Machine-learning estimates for known or invented materials (not simulated directly)

- orthorhombic H13Ru5C9N9 (space group No. 43): ML-r2SCAN+rVV10 energy separation ΔE to the next valence band 0.002 eV
- triclinic Tc3Se4F (space group No. 2): ML-r2SCAN meta-GGA energy separation ΔE to the next valence band 0.047 eV
- H5TcO6 (space group C2/m): ML-r2SCAN meta-GGA energy separation ΔE to the next valence band 0.006 eV
- hexagonal rubidium cesium oxide RbCsO (space group No. 173): ML-r2SCAN+rVV10 energy separation ΔE to the next valence band 0.006 eV